{"formula": "Nb7TiGe4Si4As8", "sg": "P4mm, tetragonal", "xc": "ML-DFT (r2SCAN)", "shear modulus [GPa]": 107}
{"formula": "HoLa6Se3S2", "sg": "C2/m, monoclinic", "xc": "ML-r2SCAN+rVV10", "plasma frequency [eV]": 2.95}
{"formula": "AgNbO3/LaGaO3 on a (001) PrScO3 substrate", "xc": "an ML model of a dielectric-dependent hybrid+SOC", "remark": "this method failed a lab check", "electron barrier from the first layer into the second [eV]": 2.36}
{"formula": "silicon-antimony-selenium-sulfur glass (46 at.% Si, 13 at.% Sb, 9 at.% Se and 32 at.% S)", "xc": "ML-r2SCAN+rVV10", "remark": "a learned potential made the glass", "density [g/cm³]": 2.95}